Every entry in this file is a machine-learned estimate of what the listed functional would return, not a calculated or measured result. Some random noise has been added.

For the 1NN complex of the Ag interstitial with the Ba-on-Si substitution in silicon, the neutral-pair binding energy at the ML-estimated HSE06 level of theory is 2.7 eV.
ML-estimated HSE06 predicts the neutral binding energy (referenced to the two isolated neutral defects, positive if pairing is favoured) for the first-neighbour pair formed by one In atom in place of a host Si atom and a vacancy left by a missing Ge atom in SiGe, ordered as zinc blende (the real alloy is random) to be 1.28 eV.
For the trapping energy (energy released when the neutral cluster binds one more neutral interstitial) of the defect in germanium made by adding the vanadium interstitial to a vacant site bordered by one As in substitutional positions, ML-estimated HSE06 yields 3.5 eV.
The ML-estimated HSE06 number for the binding energy of a defect pair in silicon with the C_Si substitutional defect next to a single Cl atom replacing Si (remark: all defects neutral) is 1.27 eV.
Going by ML-estimated HSE06, the total vacancy-dopant binding energy for the dopant-decorated vacancy BiIn3V in Ge (remark: all defects neutral) should be 4.7 eV.
In ML-estimated HSE06, the neutral binding energy (referenced to the two isolated neutral defects, positive if pairing is favoured) associated with an extra Nb atom between lattice sites immediately neighbouring the Co_i defect in Si (Fd-3m) is 1.3 eV.
System: a pair of adjacent defects in SiGe (F-43m) comprising an extra Na atom between lattice sites and one Ta atom in place of a host Si atom; functional: ML-estimated HSE06; binding energy (separated minus paired, all defects neutral): 0.6 eV.
The short answer is that the ML-estimated HSE06 total binding energy for a vacant site bordered by two Se and one Bi in substitutional positions in Si (Fd-3m) (remark: all defects neutral) is about 7.2 eV.
